Within ML-r²SCAN+U, Mg2NiTeO6 (space group P21/c) is found to have a formation energy per atom of -2.0 eV atom⁻¹.